A fitted model's guesses for real and hypothetical materials (not first-principles results):

Within ML-PBEsol, LiMgCr4S8 (F-43m, cubic) is found to have a shear modulus of 25 GPa.